crystal & space group & case & functional & remark & result \\
\hline
Zn2As2O7 & C2/c & hafnium at the zinc position (HfZn) & ML-DD-RSH-CAM & further charges may be stable & acceptor ionization energy (-1/0) 5.7 eV \\
Sc8HfZr2 & C2/m & - & ML-DFT-PBEsol & - & shear modulus 30 GPa \\
CaSbSc2O6 & P6322 & - & ML-DFT-r2SCAN & - & hole eff. mass 7 m_e \\
SnSrS2 & R-3m & (10-11) facet & ML-r2SCAN+rVV10 & - & VBM depth below vacuum 4.4 eV \\
Ni3Mn on amorphous HfO2 & - & - & ML-DFT-r2SCAN & a learned potential made the glass & work of separation W_sep without relaxation 1.9 J m-2 \\
monoclinic Bi2In4S9(001)/orthorhombic CaPtO3(110) junction & - & - & ML-r2SCAN+rVV10 with HSE06 band edges & - & Ev(film) - Ev(substrate) -0.3 eV \\
Al2GeTe & I-42d & - & ML-r2SCAN and r2SCAN+rVV10 & - & static εr 12 \\
a-Ta0.7Ti0.3O2.35 on a gallium nitride substrate & - & - & ML-r2SCAN with hybrid band edges & a learned potential made the glass; this method failed a lab check & conduction band offset (insulator relative to the semiconductor) 1.0 eV \\
single-layer lead iodide in contact with silver(100) & - & - & ML-r2SCAN+rVV10 & - & ideal work of separation (unrelaxed) 0.4 J m-2 \\
single-layer platinum disulfide in contact with iridium(100) & - & - & ML-r2SCAN+rVV10 with HSE06 band edges & this method failed a lab check & n-SBH 1.3 eV \\
SnFe3C & Pm-3m & C_i diffusion, path: the easiest & ML-r2SCAN on a learned potential's paths & - & Em 1.1 eV \\
HfTi3O8 & P-1 & Zn on Hf's site & ML-r2SCAN with HSE06 band edges & further charges may be stable & acceptor ionization energy (-1/0) 0.9 eV \\
NiPt2Fe & I4/mmm & (2 1 3) facet & ML-DFT-r2SCAN & - & work function 4.7 eV \\
SrBa4Ge3 & P4/nmm & - & ML-DFT-HSE06 & - & estimated energy gap 0.0 eV \\
TeO2 & P2 & (101) surface & ML-r2SCAN+rVV10 & - & surface energy 0.5 J m-2 \\
film of silicon carbide (111)B [F-43m] on monoclinic hafnium oxide (10-1) & - & - & ML-r2SCAN+rVV10 & this method failed a lab check & W_sep 2.6 J m-2 \\
Mn3Na2O7 & P-1 & (1 0 0) facet, from the bulk band edges & ML-DFT-r2SCAN & - & VBM depth below vacuum 3.8 eV \\
Zn5Se4Te & R3m & Te and Se on each other's sites, charge: 0 & ML-DFT-r2SCAN & - & ΔE for site exchange of a nearby atom pair -0.1 eV \\
amorphous Se-Sb-As-Si (29 at.% Sb, 25 at.% As and 9 at.% Si, balance Se) & - & - & ML-r2SCAN+D3 & a learned potential made the glass & energy of formation -0.1 eV atom⁻¹ \\
EuPd2As2 & I4/mmm & (100) surface & ML-DFT-r2SCAN & - & work function 4.0 eV \\
Cr7Al7NaSb8TeO48 & Cmm2 & - & ML-r2SCAN+U & - & electron effective mass 6 m_e \\
Sn & I4_1/amd & Mn at infinite dilution & ML-DFT-r2SCAN & - & solution enthalpy referenced to the pure solute element 0.5 eV \\
amorphous Se-Si-Sb (33 at.% Si and 30 at.% Sb, balance Se) & - & - & ML-r2SCAN+rVV10 & a learned potential made the glass & E-modulus 27 GPa \\
Zn2Au3Ga & Cmmm & - & ML-DFT-r2SCAN & - & estimated energy gap 0.0 eV \\
Eu2LaInN & I4/mmm & - & ML-r2SCAN+rVV10 & - & shear modulus 37 GPa \\
Cu6MnGe2 & C2/m & - & ML-DFT-r2SCAN & - & E_form 0.0 eV atom⁻¹ \\
Ga5AuRh4 & P4/mmm & - & ML-DFT-r2SCAN & - & B0 184 GPa \\
Mg3Pt5Ge & P4/nmm & - & ML-DFT-r2SCAN & - & E_form -0.7 eV atom⁻¹ \\
amorphous Sb32As16Te46Sn6 & - & - & ML-r2SCAN+rVV10 & a learned potential made the glass & ρ 5.8 g/cm³ \\
Fm-3m Pb(111) on Pca21 Bi2MoO6(100) & - & - & ML-r2SCAN+rVV10 with HSE06 band edges & this method failed a lab check & n-SBH 0.1 eV \\
MoWS4 & Amm2 & manganese at the molybdenum position (MnMo) & ML-DFT-HSE06 & further charges may be stable & acceptor ionization energy (-1/0) 0.5 eV \\
Ac2Ru3Ga & R-3m & (0001) surface & ML-DFT-r2SCAN & - & surface energy 1.0 J m-2 \\